Formula & Symmetry & Functional & Conduction-band effective mass [m_e] \\
\hline
Zn2TeS & P-43m & ML-r²SCAN+rVV10 & 0.162 \\